Surrogate-model predictions

ML-estimated HSE06 run on monoclinic ZrO2 (P21/c), complex of substitutional W on the Zr sublattice and a Fe interstitial finished: association energy for W_Zr(+2) + Fe_i(+3) → W_Zr–Fe_i(+5) = -0.98 eV
surrogate HSE06 run on beta-Ga2O3 (C2/m), Se on the O sublattice as a nearest neighbour of a single Cl atom replacing O finished: neutral-state association energy = 0.04 eV
ML-estimated HSE06 run on hexagonal GeO2, Be occupying one Ge site and a single C interstitial side by side finished: neutral-state association energy = 6.55 eV